Provenance: each value below was estimated by a machine-learned model emulating the named method, and none was calculated or measured. Some random noise has been added.

For a system consisting of gold(111) on titanium nitride (001) with C at a coverage of 1 ML where the two meet (remark: not checked against measurements), the ML-predicted r2SCAN relaxed work of separation (cost per unit area of detaching the film, with the impurity on the more favourable face) is 0.1 J m-2.
The table lists the ML-predicted r2SCAN+rVV10 relaxed work of adhesion for the platinum(001)/lithium oxide (110) interface with 13.6 atoms of Zr per square nanometre (remark: this method failed a lab check: a work of adhesion's change between two substrates) as about 0.7 J m-2.
The value we adopt for the ML-predicted r2SCAN+rVV10 separation energy per unit area (after relaxation, impurity kept on the side that minimizes the energy) of an overlayer of chromium(110) on N-terminated tungsten carbide-type tantalum nitride (0001) with Cr at a dose of 4.7e14 cm^-2 at the buried interface (remark: this method has passed no lab check, and failed one on pairs that react) is about 3.53 J m-2.
Entry for CuAu(101) bonded to rock salt-type tantalum nitride (110) with 4.9e14 F atoms per square centimetre in between (remark: not checked against measurements): ML-predicted r2SCAN interfacial work of separation (both surfaces relaxed, impurity retained by the one that binds it more strongly) = 0.0 J m-2.
Next is the interface between niobium(110) and lanthanum oxychloride (001) containing F at a coverage of 0.44 ML (remark: this method failed a lab check: a work of adhesion's change between two substrates), where ML-predicted r2SCAN+rVV10 puts the work of separation after relaxation at 0.8 J m-2.
